According to ML-HSE06, Zn on S's site in CdZnS2 [Pmc21] (remark: further charges may be stable) has an ε(0/-) − Ev of 2.62 eV.
At the ML-r2SCAN level, CaZnO₂ [P31m] (at a temperature of 300 K) shows a kL (no isotope scattering) of 9.7 W m-1 K-1.
At the ML-HSE06 level, LiBaCoF₆ [C2/c] shows an optical dielectric constant of 2.27.
According to ML-r2SCAN and r2SCAN+rVV10, Zn2AlSiPSe4 [C2221] has an optical dielectric constant of 6.59.
At the ML-r2SCAN+rVV10 with HSE06 band edges level, Ni(111)/single-layer HfSe₂ (remark: this method failed a lab check) shows a barrier height ΦBn of 0.23 eV.
At the ML-r2SCAN level, a-P₅₈B₃₂Si₁₀ (remark: a learned potential made the glass; the modulus is about 15% above a fully relaxed glass's) shows a modulus of elasticity in tension of 92 GPa.
According to ML-r2SCAN, the (1 0 0) KCaP₃O₉ surface [Pnma] (from the bulk band edges) has an E_vac − E_VBM of 7.10 eV.
According to ML-r2SCAN, Sc₆RuP₂ [P-62m] has a bare plasma frequency ωpl of 1.94 eV.
According to ML-r2SCAN+D3, a-Se₅₅P₂₄Ge₁₂Sb₉ (remark: a learned potential made the glass) has an estimated band gap excluding tail states of 1.66 eV.
At the ML-HSE06 + spin-orbit coupling level, the MgSe₀.₀₆₂₅S₀.₉₃₇₅–Al₀.₉₃₇₅Ga₀.₀₆₂₅As₀.₅₆₂₅P₀.₄₃₇₅ heterointerface (substrate: Ge(001)) (remark: this method failed a lab check) shows a valence-band offset (first layer minus the second layer) of -1.96 eV.
According to ML-r2SCAN, the (20-21) ZrGa₂ surface [P6/mmm] has an E_vac − EF of 4.25 eV.
At the ML model of the study of adsorption in HSE06 (starting from r2SCAN's structures) level, the (001) surface of GdYBi2 [I41/amd] shows a ΔE_H* (HSE06) of 0.74 eV.